Surrogate-model predictions

surrogate HSE06 predicts that As on O's site next to Sr on Hf's site in HfSiO4 (space group I41/amd) (remark: shallow levels aren't counted) has a (+/0) level relative to the valence band maximum of 2.5 eV. surrogate HSE06 gives a defect pair of Lu substituting for Zn and Si substituting for Zn in wurtzite ZnO a binding energy of the complex (isolated defects minus complex) for neutral defects of -0.89 eV. ML-estimated r2SCAN gives the S–vacancy pair moving on the O sublattice in bixbyite Sc<sub>2</sub>O<sub>3</sub> (space group Ia-3) (q=0) a migration barrier of 3.06 eV. ML-HSE06 predicts that Cd on Zr's site next to Ti on Hf's site in HfZrO4 (space group Pc) (an ordered alloy) has a binding energy of the complex (isolated defects minus complex) for Cd<sub>Zr</sub><sup>0</sup> + Ti<sub>Hf</sub><sup>0</sup> → (Cd<sub>Zr</sub>-Ti<sub>Hf</sub>)<sup>0</sup> of 0.39 eV. ML-predicted HSE06 predicts that a defect pair of Bi on a lattice site and the Fe interstitial in diamond-cubic Ge has a binding energy of the complex (isolated defects minus complex) for Bi<sub>Ge</sub><sup>+</sup> + Fe<sub>i</sub><sup>0</sup> → (Bi<sub>Ge</sub>-Fe<sub>i</sub>)<sup>+</sup> of 0.05 eV. ML-HSE06 predicts that a defect pair of Si substituting for Al and the K interstitial in rhombohedral LaAlO<sub>3</sub> has a binding energy of the complex (isolated defects minus complex) for Fermi energy at the conduction band edge of -0.01 eV. ML-predicted HSE06 predicts that the Si–vacancy pair moving on the Cd sublattice in zinc-blende CdTe (space group F-43m) (q=-2) has a migration barrier of 1.74 eV. estimated HSE06 predicts that a defect pair of C substituting for Hf and S substituting for O in monoclinic HfO<sub>2</sub> (space group P2<sub>1</sub>/c) (remark: shallow levels aren't counted) has a (2-/4-) level relative to the valence band maximum of 5.06 eV. ML-predicted r2SCAN gives interstitial Br (Br<sub>i</sub>) diffusion in bulk 2H-WSe<sub>2</sub> (space group P6<sub>3</sub>/mmc) (q=-1) a migration barrier of 1.24 eV. ML-HSE06 predicts that a defect pair of Sc substituting for Mg and Y substituting for Mg in B1 MgO (remark: shallow levels aren't counted) has a (2+/+) level relative to the valence band maximum of 5.63 eV. estimated HSE06 gives a defect pair of F substituting for N and Ge substituting for Si in orthorhombic Si<sub>2</sub>N<sub>2</sub>O (space group Cmc2<sub>1</sub>) (remark: shallow levels aren't counted) a (0/2-) level's depth below the conduction band minimum of 1.53 eV. surrogate HSE06 predicts that a defect pair of As substituting for In and the Fe interstitial in ZB InP (remark: shallow levels aren't counted) has a (2+/+) level relative to the valence band maximum of 0.55 eV. surrogate HSE06 gives a defect pair of In substituting for Ca and Si substituting for Ca in cubic CaF<sub>2</sub> a binding energy of the complex (isolated defects minus complex) for In<sub>Ca</sub><sup>+</sup> + Si<sub>Ca</sub><sup>0</sup> → (In<sub>Ca</sub>-Si<sub>Ca</sub>)<sup>+</sup> of 0.58 eV. estimated HSE06 gives a defect pair of Al substituting for Sn and Na substituting for Sn in tetragonal rutile SnO<sub>2</sub> a binding energy of the complex (isolated defects minus complex) for neutral defects of 1.38 eV. ML-HSE06 predicts that a defect pair of Cl substituting for S and the K interstitial in 2H-MoS<sub>2</sub> has a binding energy of the complex (isolated defects minus complex) for Fermi energy at the valence band edge of -0.35 eV. ML-predicted HSE06 gives interstitial Br (Br<sub>i</sub>) diffusion in zinc-blende ZnTe (space group F-43m) (q=+3) a migration barrier of 1.2 eV. ML-predicted HSE06 gives C on O's site next to interstitial Ni in beta-Ga2O3 (space group C2/m) (remark: shallow levels aren't counted) a (6+/4+) level relative to the valence band maximum of 1.51 eV. estimated HSE06 predicts that interstitial P (P<sub>i</sub>) diffusion in bixbyite In<sub>2</sub>O<sub>3</sub> (space group Ia-3) (q=+3) has a migration barrier of 1.69 eV. ML-HSE06 predicts that P on Si's site next to interstitial Co in 3C-SiC (space group F-43m) (remark: shallow levels aren't counted) has a (3+/2+) level relative to the valence band maximum of 0.09 eV. ML-predicted HSE06 gives interstitial Sb (Sb<sub>i</sub>) diffusion in wurtzite BeO (space group P6<sub>3</sub>mc) (q=-1) a migration barrier of 1.29 eV. estimated r2SCAN gives C migration by the interstitial mechanism in GeO2 (space group P42/mnm) (rutile, charge +4) a migration barrier of 1.29 eV. ML-HSE06 predicts that a defect pair of Cu substituting for Ga and a native N interstitial in α-GaN (remark: shallow levels aren't counted) has a (0/-) level relative to the valence band maximum of 1.61 eV. surrogate r2SCAN predicts that interstitial Ge (Ge<sub>i</sub>) diffusion in corundum Al<sub>2</sub>O<sub>3</sub> (space group R-3c) (q=+2) has a migration barrier of 2.48 eV. ML-HSE06 gives a defect pair of Mg substituting for Ga and P substituting for As in CuAu-I ordered In<sub>0.5</sub>Ga<sub>0.5</sub>As (atomically ordered alloy) a binding energy of the complex (isolated defects minus complex) for neutral defects of 0.15 eV.